Q: What does ML-r2SCAN meta-GGA give for In and Sr on each other's sites in Sr2In2O5 (Ima2) (charge: 0)?
A: The formation energy of a close antisite pair is 1.85 eV.

Q: What does ML-r2SCAN with HSE06's shift give for SiO$_2$-Ta$_2$O$_5$-MgO glass (molar ratio 60.3:28.2:11.5) (remark: a learned potential made the glass; this method failed a lab check)?
A: The predicted Tauc band gap is 5.05 eV.

Task: estimate the ML-r2SCAN+rVV10 result for P-3m1 Sb2Te(0001) on R-3m RbHoSe2(10-11) (remark: this method failed a lab check).
Answer: work of interfacial separation 0.21 J/m2

Q: What does ML-r2SCAN meta-GGA give for the (10$\bar{1}$3) surface plane of SrIn$_2$ZrN$_4$ (P$\bar{3}$m1)?
A: The ionization potential is 3.58 eV.

Q: What does ML-r2SCAN+rVV10 give for Ba$_2$SrMg$_3$O$_6$ (P6$_1$)?
A: The bulk modulus K is 88 GPa.

Task: estimate the ML-r2SCAN+rVV10 result for Al$_{0.87}$Sc$_{0.13}$O$_{0.9}$N$_{0.4}$ glass (remark: a learned potential made the glass).
Answer: formation energy per atom -2.66 eV per atom

Task: estimate the ML-r2SCAN+rVV10 result for the Ag(111)/MoC(10$\bar{1}$1) (tungsten carbide structure) interface (remark: this method failed a lab check).
Answer: work of separation (WoS) 2.33 J/m2

Q: What does ML-r2SCAN meta-GGA give for Y$_3$Cu$_4$Ge$_4$ (Immm)?
A: The ρ(300 K) is 20.7 μΩ·cm.

Q: What does ML-r2SCAN+rVV10 give for the Sr(001)/LaScO$_3$(001) (orthorhombic perovskite structure) interface (remark: this method failed a lab check)?
A: The work of separation (WoS) is 0.89 J/m2.

Q: What does ML-r2SCAN+rVV10 give for bilayer AsOBr (remark: this method failed a lab check)?
A: The interlayer separation energy is 0.220 J/m2.

Task: estimate the ML-r2SCAN+rVV10 result for BO (Cmmm) (temperature: 300).
Answer: isotopically pure average lattice thermal conductivity at 300 K (r2SCAN, BTE) 98 W/mK

Q: What does ML-r2SCAN+D3 give for S$_{49}$Ge$_{42}$Sb$_9$ glass (remark: a learned potential made the glass)?
A: The predicted E$_g$ excluding tail states is 1.57 eV.

Q: What does ML-r2SCAN meta-GGA give for Ti5Mn (Cmmm)?
A: The predicted energy gap is 0.00 eV.

Task: estimate the ML-r2SCAN meta-GGA result for La$_4$Fe$_3$Ni$_{16}$ (P4/mmm).
Answer: formation energy -0.14 eV per atom

Q: What does ML-r2SCAN+rVV10 give for Ta$_{95}$N$_5$ glass (2.257 g/cm3) (remark: a learned potential made the glass)?
A: The formation energy per atom is 0.21 eV per atom.

Task: estimate the ML-r2SCAN meta-GGA result for the (100) surface of Zr2VRh (P4/mmm).
Answer: surface energy γ 2.03 J/m2

Task: estimate the ML-r2SCAN with HSE06's shift result for amorphous Nb60Ga40 oxide (remark: a learned potential made the glass; this method failed a lab check).
Answer: predicted Tauc band gap 4.36 eV

Q: What does ML-DD-RSH-CAM give for As on In's site in InGa3As4 (P3m1) (remark: further charges may be stable)?
A: The trap level E$_t$ − E$_v$ (+1/0) is 0.77 eV.

Task: estimate the ML-HSE06 + spin-orbit coupling result for GaAs/Al$_{0.1875}$Ga$_{0.8125}$As, strained to In$_{0.125}$Ga$_{0.875}$As (001) (remark: this method failed a lab check).
Answer: valence band step from the second layer to the first layer 0.11 eV

Q: What does ML-r2SCAN meta-GGA give for the (001) surface plane of MgFe$_2$P (Cmcm)?
A: The work function φ is 3.97 eV.

Q: What does ML-r2SCAN meta-GGA give for Ag and Si on each other's sites in SrAg2Si2 (I4/mmm) (charge: 0)?
A: The formation energy of a close antisite pair is 0.79 eV.

Task: estimate the ML-r2SCAN+U+rVV10 result for FeHfF$_7$ (P312).
Answer: predicted energy gap 3.99 eV

Q: What does an ML model of the study of adsorption in HSE06+D4 (starting from r2SCAN's structures) give for the (11$\bar{1}$) surface plane of Cs$_5$Mg$_2$Mn$_3$S$_{10}$ (P$\bar{1}$)?
A: The energy change on oxygen adsorption using the HSE06 hybrid functional with Grimme's D4 dispersion is 1.49 eV.

Q: What does ML-r2SCAN meta-GGA give for SiO$_2$/HfO$_2$ (amorphous, oxide dipole layer with Ta/La = 75/25) (remark: a learned potential made the glass; this method failed a lab check; the HfO2 is largely crystalline)?
A: The threshold voltage shift ΔV$_{th}$ is -0.264 V.